# Predictions of a model fitted to DFT for real and hypothetical materials

At the ML-r2SCAN with HSE06's shift level, non-crystalline As16Se48S36 (remark: a learned potential made the glass; this method failed a lab check) shows an estimated Tauc gap of 1.72 eV.
At the ML-r2SCAN with HSE06's shift level, non-crystalline (GeO2)0.454(TeO2)0.299(TiO2)0.216(Al2O3)0.031 (remark: a learned potential made the glass; this method failed a lab check) shows an estimated Tauc gap of 4.07 eV.
According to ML-r2SCAN with HSE06's shift, non-crystalline (PbO)0.69(ZnO)0.31 (remark: a learned potential made the glass; this method failed a lab check) has an estimated Tauc gap of 2.60 eV.
According to ML-r2SCAN with HSE06's shift, non-crystalline Si0.56La0.27Zr0.17O1.38N0.324 (remark: a learned potential made the glass; this method failed a lab check) has an estimated Tauc gap of 4.48 eV.